Estimates for ideal, clean interfaces

orthorhombic NiSi (001) with an orthorhombic IrSi (011) overlayer; surrogate r²SCAN+rVV10; interface separation energy 3.21 J/m2
perovskite GdScO3 (100) with an orthorhombic LaScO3 (100) overlayer; surrogate r²SCAN+rVV10; interface separation energy 3.15 J/m2
P63/mmc Lu(10-11) on Pm-3m MgPd(110); surrogate r²SCAN+rVV10; interface separation energy 2.64 J/m2
P-62m Pd2Si(10-10) on P4/mmm MnPd(101); surrogate r²SCAN+rVV10; interface separation energy 3.06 J/m2
P42/nmc HfO2(101) on P-3m1 La2O2S(0001); surrogate r²SCAN+rVV10; interface separation energy 1.21 J/m2
P42/mnm RuO2(100) on F-43m GaP(110); surrogate r²SCAN+rVV10 (remark: this method failed a lab check: work of separation); interface separation energy 1.59 J/m2
cubic NaBr (100) with a 413 MAX phase AlTi4N3 (0001) overlayer; surrogate r²SCAN+rVV10 (remark: this method failed a lab check: work of separation); interface separation energy 0.59 J/m2
orthorhombic GeSe (100) with a rhombohedral Ba2NF (0001) overlayer; surrogate r²SCAN+rVV10; interface separation energy 0.45 J/m2
P63/mmc Ti2AlN(0001) on Pna21 LiB3O5(100); surrogate r²SCAN+rVV10 (remark: this method failed a lab check: work of separation); interface separation energy 1.62 J/m2
trigonal PtSe2 (0001) with an orthorhombic PtGe2 (101) overlayer; surrogate r²SCAN+rVV10; interface separation energy 0.78 J/m2
monoclinic Cu2GeS3 (010) with an orthorhombic GdAlO3 (001) overlayer; surrogate r²SCAN+rVV10; interface separation energy 1.29 J/m2
Cmcm VB(010) on Cmcm Nb2B3(010); surrogate r²SCAN+rVV10; interface separation energy 5.86 J/m2
tetragonal FePt (100) with a hexagonal VP (10-10) overlayer; surrogate r²SCAN+rVV10; interface separation energy 3.43 J/m2
orthorhombic TlF3 (010) with a tetragonal Sn (100) overlayer; surrogate r²SCAN+rVV10 (remark: this method failed a lab check: work of separation); interface separation energy 2.45 J/m2
antifluorite K2Te (111) with a tetragonal InGaP2 (100) [zincblende (110)] overlayer; surrogate r²SCAN+rVV10; interface separation energy 0.24 J/m2
hexagonal WC (10-10) with a monoclinic Pd7Se2 (10-1) overlayer; surrogate r²SCAN+rVV10; interface separation energy 2.73 J/m2
cubic Cu3TaSe4 (100) with a kesterite Cu2ZnSnS4 (001) overlayer; surrogate r²SCAN+rVV10; interface separation energy 1.14 J/m2
Sb (0001)/Cu2O (111) interface; surrogate r²SCAN+rVV10 (remark: this method failed a lab check: a work of adhesion's change between two substrates); work of interfacial separation per unit area 0.89 J/m2
palmierite-type Ba3P2O8 (0001) with a L12 CuAu3 (111) overlayer; surrogate r²SCAN+rVV10 (remark: this method failed a lab check: work of separation); interface separation energy 0.52 J/m2
orthorhombic Ag2BaSnS4 (001) with a TiSi2 (010) (Cmcm) overlayer; surrogate r²SCAN+rVV10 (remark: this method failed a lab check: work of separation); interface separation energy 1.71 J/m2
A15 Cr3Si (111) with a hexagonal YGa2 (0001) overlayer; surrogate r²SCAN+rVV10; interface separation energy 3.39 J/m2
monoclinic ZnWO4 (010) with a tetragonal Ta2Se (001) overlayer; surrogate r²SCAN+rVV10 (remark: this method failed a lab check: work of separation); interface separation energy 0.54 J/m2
I-4 ZnAl2Se4(001) on I-42d CaGeN2(001); surrogate r²SCAN+rVV10; interface separation energy 1.4 J/m2
cubic YIr2 (100) with a cubic LaRu2 (110) overlayer; surrogate r²SCAN+rVV10; interface separation energy 3.63 J/m2
hexagonal Cd (0001) with a tetragonal TiAl3 (001) overlayer; surrogate r²SCAN+rVV10; interface separation energy 2.06 J/m2
Im-3m Nb(111) on P2/c InTaO4(010); surrogate r²SCAN+rVV10 (remark: this method failed a lab check: work of separation); interface separation energy 2.73 J/m2
orthorhombic BaSiO3 (001) with a hexagonal Nb2GaC (0001) overlayer; surrogate r²SCAN+rVV10 (remark: this method failed a lab check: work of separation); interface separation energy 0.98 J/m2
trigonal SrMg2Sb2 (0001) with an α-Al (100) overlayer; surrogate r²SCAN+rVV10 (remark: this method failed a lab check: work of separation); interface separation energy 0.77 J/m2
hexagonal CdS (10-10) with a monoclinic CuAl (10-1) overlayer; surrogate r²SCAN+rVV10 (remark: this method failed a lab check: work of separation); interface separation energy 1.1 J/m2
1:2 ordered perovskite Ba3MgNb2O9 (11-20) with a cubic Sc4C3 (110) overlayer; surrogate r²SCAN+rVV10; interface separation energy 1.99 J/m2
Cd (0001)/WSi2 (101) interface; surrogate r²SCAN+rVV10 (remark: this method has passed no lab check, and failed one on pairs that react); work of interfacial separation per unit area 1.51 J/m2
cubic HfO2 (111) with an orthorhombic KAuO2 (001) overlayer; surrogate r²SCAN+rVV10; interface separation energy 0.34 J/m2